K₄Au₂O in I4/mmm | ML-DFT (r2SCAN) | effective mass of electrons in the (001) plane 0.35 m0
Zn₃AsSe₄Cl in P6₃mc | ML-r2SCAN+rVV10 and r2SCAN | max. thickness-mode k² 0.47 %
Ba2Ag2SeSF2 in P4mm | ML-r2SCAN shifted to the HSE06 gap | refractive index for 589 nm light polarised parallel to the c-axis 2.34
ScRa₂PO₆ in P1 | ML-r2SCAN shifted to the HSE06 gap | long-wavelength refractive-index anisotropy 0.0180